TiV₈Cr₃Ir₆ [P4/nmm]; ML-r2SCAN+U; Curie-Weiss temperature θ_CW: -678 K
TiSc [Imma]; ML-DFT (r2SCAN); ε′(633 nm): 2
MnRu₂Pd [I4̄2d]; ML-DFT (r2SCAN); √⟨v_F²⟩: 3.0 ×10⁵ m/s
CsHICl [Ima2]; ML-r2SCAN+rVV10 shifted to the HSE06 gap; ideal solar conversion efficiency of a 0.5 micron thick PV cell without phonon-assisted absorption: 0 %
LaCu₃Sc₂O₆ [P6̄2m]; ML-DFT (r2SCAN); effective electron mass in the c direction: 1.0 m0
CoCrF₅ [Immm]; ML-r2SCAN+U; effective electron mass in the c direction: 3 m0
C₅H₃NS₅ [C2/c]; ML-r2SCAN+rVV10; m*_DOS (electrons): 4 m0
LaBi₇Ti₆O₂₄ [P1]; ML-r2SCAN shifted to the HSE06 gap + SOC; Abbe number (ν_d): 20